Machine-learning estimates, not calculations

Crystal  Functional  Remark  Work of separation W_sep [J/m^2]
P4/mmm MnAl(001) on P-4m2 Si3Ge(110) [diamond structure (100)]  surrogate r2SCAN+rVV10  this method failed a lab check: work of separation  3.2
Pt₂Si(112) (I4/mmm) grown on Pd₃S(110) (Cmcm)  surrogate r2SCAN+rVV10  -  2.82
P-3m1 MgBr2(0001) on R-3m KErS2(0001)  surrogate r2SCAN+rVV10  -  0.19
ScSb(100) (Fm-3m) grown on Ti₃AlN(111) (Pm-3m)  surrogate r2SCAN+rVV10  -  2.31
Ti(10-10) (P6₃/mmc) grown on Bi₂Te₂S(0001) (R-3m)  surrogate r2SCAN+rVV10  this method failed a lab check: work of separation  2.53
P6/mmm LaCu2(10-10) on Pm-3m CsBr(110)  surrogate r2SCAN+rVV10  this method failed a lab check: work of separation  0.51
Zr(0001) (P6₃/mmc) grown on Si₃Ge(112) (P-4m2) [diamond structure (110)]  surrogate r2SCAN+rVV10  this method failed a lab check: work of separation  3.6
SrSn₂As₂(0001) (R-3m) grown on Te(10-10) (P3₁21)  surrogate r2SCAN+rVV10  this method failed a lab check: work of separation  0.31
R-3c LaAlO3(11-20) on Pnma Ca3SiO(001)  surrogate r2SCAN+rVV10  -  1.03
BaTiF₆(01-12) (R-3m) grown on SrF₂(110) (Fm-3m)  surrogate r2SCAN+rVV10  -  0.58
Fd-3m LaRh2(110) on Cmcm BaPd(010)  surrogate r2SCAN+rVV10  -  1.73
Im-3m Ir3Ge7(100) on Amm2 BaTiO3(100)  surrogate r2SCAN+rVV10  this method failed a lab check: work of separation  1.06